Estimates, from a fitted model

For each compound: ML-estimated index of refraction; ML-estimated enthalpy of formation ΔH_f [eV per atom]; ML-estimated room-temperature thermal conductivity [W/(m K)]; ML-estimated coefficient of thermal expansion [10⁻⁶ K⁻¹]
SiAg2F6: 1.5, -2.43, 1.0, 20.9
Eu<sub>3</sub>V<sub>6</sub>Fe<sub>4</sub>O<sub>24</sub>: 2.2, -2.53, 3.0, 5.1
Na2Co(CO3)2: 1.6, -1.74, 2.2, 21.7
K3CsMnBr6: 1.6, -1.84, 0.60, 35.0
SrBr<sub>2</sub>O<sub>7</sub>H<sub>2</sub>: 1.7, -0.84, 1.1, 32.4
Sr<sub>3</sub>Fe<sub>2</sub>Si<sub>3</sub>O<sub>12</sub>: 1.9, -2.97, 5.3, 7.2
RbTlMo<sub>2</sub>O<sub>8</sub>: 1.9, -1.80, 1.5, 22.8
Rb2Zn2(SeO4)3: 1.6, -1.32, 1.5, 21.7
Ba2ZnW2Bi2O12: 2.3, -2.24, 1.2, 11.0
RbZnP<sub>3</sub>O<sub>9</sub>: 1.5, -2.42, 1.6, 15.0
K3NdSi2Cl2O10: 1.6, -2.08, 1.3, 28.0
RbBr·H2O (Pnma): 1.6, -1.40, 0.9, 34.7
LiBe<sub>4</sub>TaO<sub>7</sub> (P6<sub>3</sub>mc): 1.9, -2.99, 3.9, 9.7
Li<sub>2</sub>BH<sub>4</sub>S<sub>4</sub>Cl: 1.8, -0.79, 1.3, 24.9
Rb<sub>2</sub>MgC<sub>2</sub>O<sub>6</sub>: 1.6, -2.14, 2.1, 22.3
CdCrO<sub>5</sub>K<sub>2</sub>: 1.9, -1.85, 1.6, 21.8